# ML estimates for possibly hypothetical materials (not simulated directly)

ML-DFT-r2SCAN run on In7AlAs8 (F-43m) finished: bulk modulus B = 59 GPa
ML-DFT-r2SCAN run on Ta-Mo compound TaMo3 (Immm) finished: bulk modulus B = 259 GPa